Surrogate-model predictions

{"compound": "Cu(111) deposited on BaS3(100)", "method": "surrogate r2SCAN+rVV10", "remark": "this method failed a lab check: work of separation", "work of separation per unit area [J m⁻²]": 1.59}
{"compound": "CaAg(001) deposited on MnGa(001)", "method": "surrogate r2SCAN+rVV10", "work of separation per unit area [J m⁻²]": 2.24}
{"compound": "Im-3m Na(110) on Fd-3m ZrMo2(110)", "method": "surrogate r2SCAN+rVV10", "work of separation per unit area [J m⁻²]": 1.29}
{"compound": "Pm-3m SrHg(110) on Fddd InOF(100)", "method": "surrogate r2SCAN+rVV10", "remark": "this method failed a lab check: work of separation", "work of separation per unit area [J m⁻²]": 2.7}
{"compound": "TaN(10-10) (P-6m2) deposited on Cd(0001)", "method": "surrogate r2SCAN+rVV10", "work of separation per unit area [J m⁻²]": 0.84}
{"compound": "LiZn(100) deposited on ThRh3(111)", "method": "surrogate r2SCAN+rVV10", "work of separation per unit area [J m⁻²]": 2.62}
{"compound": "Pnma SrNbO3(010) on Fm-3m CaO(100)", "method": "surrogate r2SCAN+rVV10", "remark": "this method failed a lab check: work of separation", "work of separation per unit area [J m⁻²]": 1.21}
{"compound": "R32 Ni3Se2(01-12) on Pm-3m SrMg(110)", "method": "surrogate r2SCAN+rVV10", "work of separation per unit area [J m⁻²]": 2.02}